Surrogate-model predictions

estimated HSE06 run on HfZrO4 [Pc], complex of a Ge atom occupying a Zr site and Sc at a Hf site, an ordered alloy finished: pair binding energy for a Fermi level at mid-gap = 0.13 eV
surrogate HSE06 run on SiGe, ordered as zinc blende (the real alloy is random), complex of S at a site normally held by Si and substitutional Zn on the Ge site at nearest-neighbour separation finished: fixed-charge binding energy for S_Si(+2) + Zn_Ge(-2) → S_Si–Zn_Ge(0) = 1.89 eV
surrogate r2SCAN run on HfSiO4, +1 state of As_O + V_O complex, zircon-type finished: migration energy = 2.85 eV
ML-estimated HSE06 run on rutile SnO2, Al_Sn-Te_O pair finished: binding energy (positive if they attract) (between neutral defects) = 1.68 eV
ML-predicted HSE06 run on orthorhombic Si2N2O, Na replacing a Si atom next to a H_i interstitial (remark: shallow levels aren't counted) finished: transition level above valence band (-2/-4) = 6.27 eV
surrogate HSE06 run on bixbyite In2O3 [Ia-3], nearest-neighbour pair of Be occupying one In site and a single N interstitial (remark: shallow levels aren't counted) finished: +2/+1 ionization level above the VBM = 1.16 eV
estimated r2SCAN run on ZrSiO4 [I41/amd], migration of interstitial Y, zircon-type, charge +3 finished: migration barrier = 0.96 eV
ML-estimated HSE06 run on β-Si3N4 [P63/m], Li at a site normally held by Si next to one Ga atom in place of a host Si atom (remark: shallow levels aren't counted) finished: -3/-4 charge-state transition energy above the VBM = 3.42 eV
ML-estimated HSE06 run on monoclinic HfO2, interstitial Be immediately neighbouring the Ni-on-Hf substitution finished: binding energy in the neutral charge state = 7.44 eV
estimated HSE06 run on hexagonal La2O3, barium in place of one lanthanum atom paired with a beryllium atom occupying a lanthanum site finished: Fermi-level-dependent binding energy at mid-gap = 0.23 eV
ML-HSE06 run on InGaZnO4 [P2/m], Al_Ga-O_In pair, an ordered alloy finished: association energy for Al_Ga(0) + O_In(-1) → Al_Ga–O_In(-1) = 0.17 eV
ML-estimated HSE06 run on theta-Al2O3, complex of an As_O substitution and Hf substituting for Al (remark: shallow levels aren't counted) finished: transition level above valence band (+4/+3) = 0.52 eV